This document contains no calculations or measurements, only machine-learned estimates of what each named method would give. Some random noise has been added.

For the first-neighbour pair formed by the O vacancy and S substituting for O in zircon, ZrSiO4 (remark: all defects neutral), the ML-predicted HSE06 defect-pair binding energy is 0.4 eV.
We report the ML-predicted HSE06 interstitial trapping energy (energy before capture minus energy after, neutral charge states throughout) for an extra Pt atom between lattice sites bound to a monovacancy with one In substituted in its first shell in silicon as 4.0 eV.
The neutral-pair binding energy (positive when the pair is more stable than its separate neutral parts) that ML-predicted HSE06 assigns to the 1NN complex of a single P atom replacing Mo with an adsorbed Al atom in monolayer MoTe2 is 3.4 eV.
Density functional theory with ML-predicted r2SCAN+rVV10 puts the impurity-modified work of separation for a layer of Bi(0001) on a substrate of calcium hexaboride-type LaB6(111) with 3.4e14 atoms/cm² of N sandwiched between them (remark: this method has passed no lab check, and failed one on pairs that react) at 0.6 J/m2.
Within the ML-predicted HSE06 approximation, the pair binding energy (energy of the isolated neutral defects minus that of the neutral pair) for a defect pair in SiGe, ordered as zinc blende (the real alloy is random) with the S interstitial next to the Au_Si substitutional defect takes the value about 0.8 eV.
Evaluating the complex binding energy (sum of the two neutral formation energies minus that of the neutral pair) for Pd at an interstitial site immediately neighbouring Cl at an interstitial site in InGaAs2 with ML-predicted HSE06 gives about 0.60 eV.
With ML-predicted HSE06, the pairwise binding energy for the La-on-Mo substitution as a nearest neighbour of Sb substituting for S in MoS2 (P63/mmc) (remark: all defects neutral) is about 0.1 eV.
Method: ML-predicted HSE06; property: binding energy (drop in energy from two distant neutral defects to one neutral pair); structure: the nearest-neighbour pair of the Hf-on-Si substitution and a monovacancy in silicon; value: 2.5 eV.
What does ML-predicted r2SCAN give for the relaxed separation work (lower of the values for leaving the impurity on the film or on the substrate) of the Ag(001)/C40-type NbSi2(11-21) boundary decorated with 6.0 atoms/nm² of F (remark: not checked against measurements)? 0.7 J/m2.
ML-predicted r2SCAN predicts the relaxed film-substrate work of separation for a film of Ga(010) on WSi-ended W5Si3(110) (W5Si3 structure) with C at a coverage of 1.29 ML at the interface (remark: not checked against measurements) to be 1.2 J/m2.
ML-predicted HSE06 pair stabilization energy (energy saved by combining two neutral defects into a neutral complex) for a pair of adjacent defects in SiGe, ordered as zinc blende (the real alloy is random) comprising Mn occupying one Ge site and Be occupying one Si site: about 0.38 eV.
Applied to silicon containing an extra Au atom between lattice sites attached to a vacant site bordered by three Te in substitutional positions (remark: all defects neutral), ML-predicted HSE06 gives the binding energy of the added interstitial as 2.42 eV.
The ML-predicted HSE06 prediction for the binding energy (drop in energy from two distant neutral defects to one neutral pair) of the Au interstitial paired with substitutional Sn on the Si site at nearest-neighbour distance in β-Si3N4 is 0.31 eV.
The value we adopt for the ML-predicted r2SCAN+rVV10 relaxed work of adhesion of Ag(111) bonded to B-ended aluminium diboride-type TiB2(0001) with 3.6 atoms of N per square nanometre in between (remark: this method has passed no lab check, and failed one on pairs that react) is about 1.5 J/m2.
